Neural-network predictions for possibly hypothetical materials:

* ε-GaSe(0001) deposited on Cu$_2$CdSiSe$_4$(010): ML-r2SCAN+rVV10 (remark: this method failed a lab check) work of separation per unit area 0.25 J/m2
* Be29SiTe24S6 (P1): ML-HSEsol formation energy from the elements -0.55 eV atom⁻¹
* MgRh$_2$Sn$_2$ (P-3m1, #164), (11-20) facet: ML-DFT (r2SCAN) WF 4.42 eV
* In$_4$Fe$_2$S (P6/mmm, #191), neutral vacant Fe site (VFe), Fe-rich: ML-DFT (r2SCAN) ΔE$_f$ 0.39 eV
* Al$_{0.77}$Si$_{0.23}$O$_{1.256}$N$_{0.239}$ glass: ML-r2SCAN+rVV10 (remark: a learned potential made the glass) Young's modulus E 155 GPa
* KNi2S3 (R-3m): an ML model of an optimally tuned hybrid with spin-orbit coupling predicted energy gap 1.69 eV
* Sr$_2$CuAu$_3$Zn$_4$ (P-4m2, #115): ML-DFT (r2SCAN) formation energy from the elements -0.45 eV atom⁻¹
* Zr$_3$In/c-BN(001) interface: ML-r2SCAN with HSE06 band edges (remark: this method failed a lab check) n-SBH 3.08 eV
* R-3m RbErO2(0001) on P4mm BaTiO3(110): ML-r2SCAN+rVV10 (remark: this method failed a lab check) work of separation per unit area 0.36 J/m2
* Cd$_4$Si$_2$Sb$_3$As$_3$ (P2, #3): ML-HSE06 with spin-orbit coupling predicted energy gap 0.58 eV
* Ba2Y7Sn5O13F9 (P-1), at 300 K: ML-r2SCAN+U lattice contribution to thermal conductivity in the isotopically pure limit 2.40 W/(m·K)
* CaIn$_2$P$_2$ (P3$_2$21, #154), O replacing P (OP): ML-hybrid DFT (HSE06) (remark: further charges may be stable) transition level ε(0/−) measured from the VBM 0.57 eV